ML-HSE06 predicts that C4H6N4O8 (space group P-1) has an estimated band-gap energy of 4.51 eV. ML-PBEsol predicts that the (001) surface of La2AlInGa8Ir2 (space group Pnma) has a vacuum work function of 3.85 eV. ML-r²SCAN+rVV10 predicts that VK4S4 (space group P4_2/nmc) has an electron effective mass m* of 6.4 mₑ. ML-r2SCAN gives Al2Mg2O5 (space group R-3m) an estimated band-gap energy of 3.97 eV.